Values estimated by a neural network (not first-principles results).

Q: What does ML-r2SCAN+rVV10 give for In$_5$As$_3$Se$_3$ in Cm?
A: The cell volume per atom is 29 Å^3/atom.